Surrogate-model predictions

{"formula": "monoclinic HfO2", "sg": "P21/c", "case": "1NN complex of the Te-on-O substitution with the Si-on-Hf substitution", "xc": "ML-estimated HSE06", "binding energy with the Fermi level at mid-gap [eV]": 2.26}